ML estimates for possibly hypothetical materials (not first-principles results).

crystal & symmetry & system & functional & remark & result \\
\hline
amorphous 75.4Nb2O5·24.6HfO2 & - & - & ML-r2SCAN+rVV10 & a learned potential made the glass & tensile modulus 72 GPa \\
Ta0.8Si0.2O2.4/4H-SiC stack & - & - & ML-r2SCAN with hybrid band edges & a learned potential made the glass; this method failed a lab check & ΔEc (insulator minus the semiconductor) 0.51 eV \\
GaCoCu3Au2 intermetallic & P4/nmm, no. 129 & - & ML-DFT (r2SCAN) & - & shear modulus G 35.6 GPa \\
tetragonal Nb5Se4(110)/c-BN(111)B interface, fit 2 & - & - & ML-r2SCAN+rVV10 with HSE06 band edges & this method failed a lab check & Ec − EF at the interface 3.62 eV \\
GaSF & Pnnm & - & ML-r2SCAN+rVV10 & - & predicted electronic band gap 3.55 eV \\
TaScAl2 intermetallic & P4/mmm, no. 123 & - & ML-DFT (r2SCAN) & - & predicted electronic band gap 0.00 eV \\
Ni6H10CuLi2O11 & P-1 & - & ML-r2SCAN+rVV10 & - & effective mass of a hole (m*h) 10.1 mₑ \\
silver beryllium indium telluride (AgBe2InTe4) & I-42m, no. 121 & - & ML-DFT (r2SCAN) & - & shear modulus G 24.0 GPa \\
β-Ba2TiO4(010)/cubic PbS(100) heterojunction & - & - & ML-r2SCAN+rVV10 with HSE06 band edges & - & band offset VBM(film) − VBM(substrate) -2.34 eV \\
Y3Pt intermetallic & Pnma, no. 62 & (0 1 0) facet & ML-DFT (r2SCAN) & - & vacuum work function 2.89 eV \\
Cs8MoS2O5 & C2/c & - & ML-r2SCAN+rVV10 & - & shear modulus G 7.7 GPa \\
Ba16Ag16Te7Se16O & C2, no. 5 & - & ML-r2SCAN+rVV10 & - & average electron effective mass 0.30 mₑ \\